Estimates, from a fitted model

Columns: ML-estimated band gap [eV]; ML-estimated fusion temperature [kelvin]
Mn0.8Zn0.2Te = 1.8, 1261
BiSbTe2S = 0.28, 900
Si0.3CuInGe0.7Se4 = 1.6, 1094
Cr0.6Mn0.6Fe0.6Co0.576Mg0.024Ni0.6O4 = 1.5, 1670
Ga0.4In0.6As0.76Sb0.24 = 0.47, 1054
Cd2CoAg2Se2O2 = 1.1, 1196
EuV0.3As0.7O4 (No. 141) = 3.3, 1685
Tl2LaP2S7 = 2.8, 1054
Cu3Cd2Eu3S8 = 1.7, 1309
Gd2Be2Si0.1Ge0.9O7 = 6.2, 1929
In1.97Sn0.03O3 = 3.5, 2053
Li2Ga2GeSe6 = 2.6, 1016
Cs2NaDyCl5.8Br0.2 = 6.7, 1071
Sn2GeN4 = 2.0, 1553
Sn7BaAs10 = 0.47, 939
Ag2TlGdS3 = 1.8, 1165
K0.6Ga1.85Se2.4 = 2.3, 1051
Na6.2Li0.8I3O2 = 3.7, 950
Ga1.7Cu0.23S2.77 = 2.6, 1349
TbGa0.04Co0.96O3 = 1.4, 2031
Bi4Cl3I0.85Br0.15O4 = 2.3, 923
NbHoSr2O6 = 3.9, 2695
Sb2Se2.8Te0.2 = 1.0, 837
Cu2ZnSn0.14Ge0.86Se4 (No. 82) = 1.3, 1130